Machine-learning estimates, not calculations

ML-estimated HSE06 predicts that La on Hf's site next to Si on O's site in polar orthorhombic HfO2 (remark: shallow levels aren't counted) has a -2/-3 ionization level above the VBM of 3.75 eV. ML-estimated HSE06 gives In at a Zr site next to a Fe_i interstitial in monoclinic ZrO2 (P21/c) (remark: shallow levels aren't counted) a ε(+2/+1) referenced to the valence band edge of 1.92 eV.